ML estimates:

When the (114) surface of NeNa2Cd8P8 in P-4m2 is calculated with ML-r²SCAN+rVV10, the E_vac − E_VBM is 4.30 eV.

We ran ML-r²SCAN+rVV10 on tetragonal Ag₂CdSnSe₄(001) surface in I4̄2m and found that its E_vac − E_VBM is 5.38 eV.

When cubic MgTe₂(100) surface in Pa3̄ is calculated with ML-r²SCAN+rVV10, the E_vac − E_VBM is 5.34 eV.

We ran ML-DFT-r2SCAN on orthorhombic Na₆NBr₃(210) surface in Pca2₁ and found that its E_vac − E_VBM is 3.14 eV.

We ran ML-r²SCAN+rVV10 on monoclinic NaPbNbO₅(101̄) surface in P2₁/c and found that its E_vac − E_VBM is 6.52 eV.

When cubic Ba₄Mg₃Si₃O₁₃(110) surface in P4̄3n is calculated with ML-DFT-r2SCAN, the E_vac − E_VBM is 4.78 eV.

When monoclinic CsKMo₅O₁₆(301̄) surface in C2 is calculated with ML-DFT-r2SCAN, the E_vac − E_VBM is 7.43 eV.

We ran ML-r²SCAN+rVV10 on monoclinic Cs₁₈Br₁₉(111) surface in P2/m and found that its E_vac − E_VBM is 4.80 eV.

When rhombohedral Gd₄Ti₃O₁₂(0001) surface in R3̄ is calculated with ML-r²SCAN+rVV10, the E_vac − E_VBM is 6.02 eV.

When orthorhombic TiSnO₄(010) surface in Cmc2₁ is calculated with ML-r²SCAN+rVV10, the E_vac − E_VBM is 7.79 eV.

We ran ML-r²SCAN+D4 on the (100) surface of CdC4N2H14Cl4 in P21/c and found that its E_vac − E_VBM is 7.24 eV.

When orthorhombic MgBe₂Zn₄Cd₂Te₉(100) surface in Imm2 is calculated with ML-r²SCAN+rVV10, the E_vac − E_VBM is 5.55 eV.

When tetragonal In₂SbP(103) surface in P4₁2₁2 is calculated with ML-r²SCAN+rVV10, the E_vac − E_VBM is 5.00 eV.

We ran ML-DFT-r2SCAN on the (111) surface of YAg2O4 in C2/c and found that its E_vac − E_VBM is 5.36 eV.

When monoclinic RbLu(SiO₃)₂(101̄) surface in C2/c is calculated with ML-DFT-r2SCAN, the E_vac − E_VBM is 6.29 eV.

When orthorhombic FeMnGeO₄(201) surface in Pnma is calculated with ML-r²SCAN+U, the E_vac − E_VBM is 4.88 eV.

When trigonal Sm₂Te₃O₁₂(101̄0) surface in P3̄m1 is calculated with ML-DFT-r2SCAN (remark: 4f levels left out), the E_vac − E_VBM is 7.14 eV.

We ran ML-DFT-r2SCAN on monoclinic Ti₃CrAg₂O₁₁(010) surface in P2₁ and found that its E_vac − E_VBM is 7.06 eV.

When monoclinic AlZrTaN₄(100) surface in P2₁/c is calculated with ML-DFT-r2SCAN, the E_vac − E_VBM is 5.46 eV.

When the (111) surface of Sr4Y3F17 in P1 is calculated with ML-DFT-r2SCAN, the E_vac − E_VBM is 8.33 eV.

We ran ML-DFT-r2SCAN on hexagonal SrMoN₂(101̄0) surface in P6₃/mmc and found that its E_vac − E_VBM is 2.16 eV.

When monoclinic Nd₂TiVO₆(010) surface in P2/c is calculated with ML-r²SCAN+rVV10 (remark: 4f levels left out), the E_vac − E_VBM is 3.30 eV.

When trigonal Cs₃Na₂LiSe₃O₁₂(112̄0) surface in P3m1 is calculated with ML-DFT-r2SCAN, the E_vac − E_VBM is 6.47 eV.

When orthorhombic Cd₂FeSbS₂(310) surface in Cmc2₁ is calculated with ML-r²SCAN+rVV10, the E_vac − E_VBM is 5.15 eV.